| crystal | space group | functional | excess of the smallest direct bandgap over the fundamental bandgap at the DD-r2SCANH level [eV] |
|---|---|---|---|
| Y2In2Te2S3 | #176 | ML-DD-r2SCANH with spin-orbit coupling | 0.310 |
| AuGaSiF6 | #160 | ML-DD-r2SCANH with spin-orbit coupling | 0.075 |